Approximate values: calculated results with some random noise added.

Result for CuGaS2(110) covered by InP(110), approximate r2SCAN+rVV10 with HSE06 band edges level, conduction offset (film less substrate): -1.2 eV.
Within the approximate r2SCAN+rVV10 with HSE06 band edges approximation, the conduction offset (film less substrate) for Ba4Ta2O9(0001) covered by Ge4As2Te7(0001) takes the value -4.68 eV.
Turning to ZnCO3(10-14) covered by MgF2(100), the approximate r2SCAN+rVV10 with HSE06 band edges conduction offset (film less substrate) amounts to 0.9 eV.
The conduction offset (film less substrate) obtained with approximate r2SCAN+rVV10 with HSE06 band edges for ScN(100) covered by Si2N2O(110) is 4.74 eV.
For ZnSe(110) covered by Cu3TaTe4(100), we find the approximate r2SCAN+rVV10 with HSE06 band edges conduction offset (film less substrate) to be about 0.88 eV.
